A fitted model's guesses for real and hypothetical materials (not simulated directly):

Formula	Space group	Case	Method	Remark	Result
Sn(100)/ZrNCl monolayer junction	-	-	ML-r²SCAN+rVV10 with HSE06 band edges	this method failed a lab check	n-SBH 0.19 eV
AlZn₆	P4/nbm, tetragonal	-	ML-r2SCAN	-	ħω_p 7.82 eV
cadmium gallium telluride	P-42₁m, tetragonal	neutral missing Cd atom, Cd-rich	ML-r²SCAN+rVV10	-	defect formation energy 2.15 eV
Ca₃As₃N₅	P-1, triclinic	-	ML-r2SCAN	-	electron effective mass 0.77 m0
Ir(001) on KCl(001) (rock salt structure)	-	-	ML-r²SCAN+rVV10 with HSE06 band edges	-	n-SBH 3.19 eV
NiTi3S6	P-31c	-	ML-r2SCAN	-	ħω_p 1.94 eV
zinc	P6₃/mmc, hexagonal	single scandium impurity atom	ML-r2SCAN	-	enthalpy of solution from the pure element -0.84 eV
LaMgPt2Ga2	P-3m1	-	ML-r²SCAN, from the Fermi surface	-	average unscreened plasma frequency 5.15 eV
amorphous Hf–Al–O–N (31.7 at.% Hf, 2.8 at.% Al, 61.6 at.% O and 3.9 at.% N)	-	-	ML-r2SCAN	a learned potential made the glass	dielectric constant κ (static) 19.2
Pd(NO3)2	P21/c	Ta on Pd's site	ML-r²SCAN+rVV10 with HSE06 band edges	further charges may be stable	(+1/0) level relative to the valence band maximum 1.84 eV
Gd₃LaS₆	P2₁/m, monoclinic	(100) surface plane	ML-r2SCAN	-	surface energy 0.76 J m⁻²
RuNa₄O₅	P-1, triclinic	-	ML-r2SCAN	-	high-frequency dielectric constant ε_∞ (r2SCAN) 4.70
iron arsenic sulfide	P2₁/c, monoclinic	P atom occupying a S lattice site, in the growth environment that most promotes this defect	ML-r²SCAN with HSE06 band edges	further charges may be stable	defect formation energy at mid-gap 0.41 eV
Ba₃OS₂	P-3m1, trigonal	-	ML-r2SCAN	-	hole effective mass m_p* 1.32 m0
amorphous Ga–W–In–O (18.2 at.% Ga, 8.4 at.% W, 8.4 at.% In and 65 at.% O)	-	-	ML-r²SCAN+rVV10	a learned potential made the glass	modulus of elasticity in tension 76 GPa
crystalline Nb₃MoN₄/a-HfO₂ stack	-	-	ML-r2SCAN	a learned potential made the glass	unrelaxed work of adhesion 2.19 J m⁻²
Si₂O₃S	Cmcm, orthorhombic	-	ML-r²SCAN+rVV10	-	electron effective mass 0.59 m0
junction between Na₀.₅K₀.₅SbO₃ and SrGe₀.₂₅Ti₀.₇₅O₃, strained to SrHf₀.₅Ti₀.₅O₃ (001)	-	-	an ML model of a dielectric-dependent hybrid+SOC	this method failed a lab check	barrier height for holes going from K₀.₅Na₀.₅SbO₃ to SrTi₀.₇₅Ge₀.₂₅O₃ -0.72 eV
Ti₃Ca/a-ZrO₂ stack	-	-	ML-r2SCAN	a learned potential made the glass	unrelaxed work of adhesion 3.72 J m⁻²
PbCa₂Te₃	P4/nmm, tetragonal	evaluated at temperature T = 300 K	ML-r²SCAN+rVV10	-	κ_L (isotopically pure) 2.85 W m⁻¹ K⁻¹
Ga₃InN₄	Cm, monoclinic	Ca atom occupying an In lattice site	an ML model of the study of a defect (r²SCAN, against HSE06's band edges, with one trapped carrier's self-interaction removed)	further charges may be stable	mid-gap defect formation energy in the most favourable chemical-potential limit 2.58 eV
La4GaAl	C2/m	-	ML-r2SCAN	-	ΔE_f -0.35 eV per atom
HTeO₄	P4/ncc, tetragonal	-	ML-PBEsol+U	-	optical permittivity ε_opt 4.64
Ba3Nb2O8	R-3m	-	ML-r²SCANh	without LO-TO splitting	highest phonon wavenumber at q = 0 (without LO–TO splitting) 865 1/cm